Machine-learning estimates, not calculations

estimated HSE06 run on Cu2O (space group Pn-3m), Zr on Cu's site next to interstitial Be finished: complex binding energy with E_F at the conduction band's bottom = 0.48 eV
estimated HSE06 run on monoclinic HfO2, nearest-neighbor pair of an extra, interstitial O atom and a Li interstitial (remark: shallow levels aren't counted) finished: E_C − ε(+2/+1) = 5.09 eV
ML-predicted HSE06 run on wurtzite GaN (space group P63mc), 1NN complex of the W-on-Ga substitution with one Y atom in place of a host Ga atom (remark: shallow levels aren't counted) finished: transition level above valence band (+1/0) = 2.9 eV
surrogate HSE06 run on rutile TiO2, complex of the B-on-Ti substitution and the Ti vacancy at nearest-neighbour separation (remark: shallow levels aren't counted) finished: ε(0/-1) − E_V = 0.7 eV
estimated HSE06 run on tetragonal SrTiO3, B on Sr's site next to Si on Ti's site finished: energy gain upon B_Sr(+1) + Si_Ti(0) → B_Sr–Si_Ti(+1) = 0.13 eV
estimated HSE06 run on wurtzite AlN, As_N-Sr_Al pair finished: reaction energy gain for As_N(+1) + Sr_Al(-1) → As_N–Sr_Al(0) = 0.95 eV
estimated HSE06 run on Si2N2O, diffusing I interstitials [-1], orthorhombic finished: energy barrier for diffusion (excluding formation) = 0.7 eV
estimated HSE06 run on baddeleyite (ZrO2), Lu_Zr-W_Zr complex finished: binding energy of the complex formed via Lu_Zr(-1) + W_Zr(+2) → Lu_Zr–W_Zr(+1) = 0.56 eV